Machine-learning estimates, not calculations

Within ML-estimated HSE06, a missing carbon atom next to a potassium interstitial in 4H-SiC (remark: shallow levels aren't counted) is found to have a transition level above valence band (+3/+2) of 0.84 eV.
Within surrogate HSE06, S on O's site next to W on Hf's site in o-HfO2 [Pca21] (remark: shallow levels aren't counted) is found to have a transition level for -5/-6 relative to the VBM of 5.9 eV.
The P_Ga-V_N pair in wurtzite GaN [P63mc] was studied in ML-predicted HSE06 (remark: shallow levels aren't counted), where its transition level for +3/+2 relative to the VBM equals 1.53 eV.